# A fitted model's guesses for possibly hypothetical materials (not first-principles results)

Q: What does ML-r²SCAN give for MgB6Si (Amm2)?
A: The largest shear piezoelectric strain coefficient is 3.5 pC/N.

Task: estimate the ML-DD-RSH-CAM result for scandium-site nickel in ScSbO₄ (P2/c) (remark: further charges may be stable).
Answer: (0/−) level's depth below the conduction band minimum 3.52 eV

Q: What does ML-r2SCAN+rVV10 shifted to the HSE06 gap give for sodium lanthanum sulfide (R-3m)?
A: The refractive index at 589 nm (E ⊥ c) is 2.36.

Task: estimate the ML-HSE06 result for K₈LiInBr₁₀ (Pm).
Answer: predicted minimum direct energy gap 4.07 eV

Task: estimate the ML-r²SCAN result for MgCrRh₄In₂ (P4/mmm).
Answer: spectral reflectance R(λ) at 450 nm 52.4 %

Q: What does ML-HSE06 give for NaSrP₃O₉ (Fmmm)?
A: The predicted band gap with SOC is 7.32 eV.

Task: estimate the ML-r²SCAN result for a neutral P vacancy in Ti16C5P3 (Cm).
Answer: total magnetic moment change ΔM upon vacancy formation 0.007 μ_B

Task: estimate the ML-r2SCAN+rVV10 result for Ga2Ag3H5Se5 (P1).
Answer: vibrational free energy F_vib at T = 298 K 30 meV atom⁻¹

Task: estimate the ML-r²SCAN result for Sc₃Ti₅Sn₂ (P1).
Answer: solar absorptivity of the opaque material 45.2 %

Task: estimate the ML-HSE06 result for titanium nitride iodide (R-3m).
Answer: predicted minimum direct energy gap 0.95 eV

Q: What does ML-r2SCAN+rVV10 give for Y₂NiBi (Pnma)?
A: The ρλ product along the least favorable axis is 120 ×10⁻¹⁶ Ω m².

Q: What does ML-r2SCAN + spin-orbit coupling give for rubidium magnesium fluoride (Cmcm)?
A: The SOC-induced valence-band spin splitting is 0.00 meV.

Task: estimate the ML-r²SCAN result for FePd₂Rh (I4/mmm).
Answer: lowest principal unscreened plasma frequency 5.19 eV

Q: What does ML-r²SCAN give for CdGa4P4S (R3m)?
A: The energy-harvesting figure of merit FOM_max is 0.10 GPa.

Q: What does ML-r²SCAN give for SrTl₂Cu₃F₁₄ (P2/c)?
A: The vibrational free energy F_vib at T = 600 K is -112 meV atom⁻¹.

Task: estimate the ML-r²SCAN result for GaAg₉Ge₂ (P4/mmm).
Answer: ωp,max 7.06 eV